ML-r2SCAN+U gives CuMg₅Zn₂O₈ [No. 123] a compression modulus of 174 GPa. ML-G0W0 with spin-orbit coupling predicts that NaSb₂SeS₂ [No. 143] has an estimated band gap Eg of 1.32 eV. ML-r2SCAN+rVV10 predicts that Na (110) on top of Ga₂O₃ (010) (β-gallia structure) (remark: this method failed a lab check) has a reversible work per unit area to separate the interface into two free surfaces of 1.56 J m-2. ML-r2SCAN+rVV10 with HSE06 band edges predicts that Pm-3m PbTiO3(110) on P-3m1 HfSe2(0001) has a barrier height for holes going from PbTiO₃ to HfSe₂ of -0.33 eV. ML-r2SCAN+rVV10 with HSE06 band edges predicts that a TaN (100) contact to single-layer GaS (remark: this method failed a lab check) has an electron injection barrier of 0.68 eV. ML-DFT-r2SCAN predicts that the Al(Rh) alloy at 650 K has a ΔG_seg (bulk → GB) of -0.51 eV. ML-DFT-HSE06 gives Fe₃Co₄Ni₄S [No. 63] an estimated band gap Eg of 0.00 eV. ML-HSE06 with spin–orbit coupling gives the SiGe (Ge fraction 0.90625)–Si₀.₂₅Ge₀.₇₁₈₇₅Sn₀.₀₃₁₂₅ heterointerface on a (001) Si substrate (remark: this method failed a lab check) a barrier height for electrons going from Si₀.₀₉₃₇₅Ge₀.₉₀₆₂₅ to Si₀.₂₅Ge₀.₇₁₈₇₅Sn₀.₀₃₁₂₅ of -0.09 eV.